Machine-learning estimates, not calculations

| formula | space group | system | theory | result |
|---|---|---|---|---|
| cubic gallium(III) arsenide | - | complex formed by B replacing Ga and Na replacing Ga (BGa–NaGa) | estimated HSE | binding energy (positive if they attract) (B_Ga(0) + Na_Ga(0) → B_Ga–Na_Ga(0)) 0.36 eV |
| rutile stannic oxide | - | complex formed by Be replacing Sn and Ta replacing Sn (BeSn–TaSn) | surrogate HSE | binding energy (positive if they attract) (Fermi level at mid-gap) 1.29 eV |
| cubic zinc(II) sulfide | - | complex formed by Nb replacing Zn and Ni replacing Zn (NbZn–NiZn) | estimated HSE | binding energy (positive if they attract) (between neutral defects) 0.72 eV |
| β-silicon nitride | - | complex formed by Hf replacing Si and Zr replacing Si (HfSi–ZrSi) | ML-predicted HSE | binding energy (positive if they attract) (Hf_Si(-1) + Zr_Si(-1) → Hf_Si–Zr_Si(-2)) 0.43 eV |
| monoclinic ordered Hf0.5Zr0.5O2 | Pc | complex formed by B replacing Hf and Ba replacing Hf (BHf–BaHf), an ordered alloy | ML-predicted HSE | binding energy (positive if they attract) (B_Hf(-1) + Ba_Hf(0) → B_Hf–Ba_Hf(-1)) 2.06 eV |
| HfO2 | Pca21 | Si on Hf's site next to interstitial C | estimated HSE | binding energy (positive if they attract) (Si_Hf(0) + C_i(0) → Si_Hf–C_i(0)) 2.05 eV |
| silicon-I | - | complex formed by substitutional B and the Cl interstitial (B_Si–Cl_i) | ML-estimated HSE | binding energy (positive if they attract) (B_Si(-1) + Cl_i(+1) → B_Si–Cl_i(0)) 0.77 eV |
| zinc-blende InP | F-43m | Be on In's site next to Y on In's site | ML-predicted HSE | binding energy (positive if they attract) (between neutral defects) 0.1 eV |
| zinc-blende GaP | F-43m | vacancy of P next to interstitial Be | ML-HSE | binding energy (positive if they attract) (Fermi level at the conduction band's bottom) 1.72 eV |
| zinc-blende CdTe | F-43m | Ga on Te's site next to Zr on Cd's site | ML-HSE | binding energy (positive if they attract) (Ga_Te(-1) + Zr_Cd(+2) → Ga_Te–Zr_Cd(+1)) 1.03 eV |
| anatase (titania) | - | complex formed by C replacing Ti and Y replacing Ti (CTi–YTi) | estimated HSE | binding energy (positive if they attract) (C_Ti(0) + Y_Ti(-1) → C_Ti–Y_Ti(-1)) 0.51 eV |
| hexagonal La2O3 | P-3m1 | B on La's site next to interstitial Cu | estimated HSE | binding energy (positive if they attract) (between neutral defects) 1.39 eV |
| 3C-SiC | F-43m | Ag on Si's site next to C on Si's site | ML-HSE | binding energy (positive if they attract) (Ag_Si(+1) + C_Si(0) → Ag_Si–C_Si(+1)) 0.66 eV |
| wurtzite aluminum nitride | - | complex formed by Be replacing Al and P replacing Al (BeAl–PAl) | surrogate HSE | binding energy (positive if they attract) (Be_Al(-1) + P_Al(+2) → Be_Al–P_Al(+1)) 1.21 eV |
| tetragonal SrTiO3 | I4/mcm | B on Sr's site next to interstitial H | estimated HSE | binding energy (positive if they attract) (Fermi level at the conduction band's bottom) 1.03 eV |
| β-Ga2O3 | C2/m | Sn on Ga's site next to interstitial Be | ML-predicted HSE | binding energy (positive if they attract) (between neutral defects) 0.29 eV |